Neural-network predictions for materials that may not exist (not calculations).

[ML-r²SCAN] Al2Re [P6_222]: plasma frequency ωp = 3.18 eV
[ML-r²SCAN] MgCu4Sb2 [P42/mnm]: plasma frequency ωp = 3.59 eV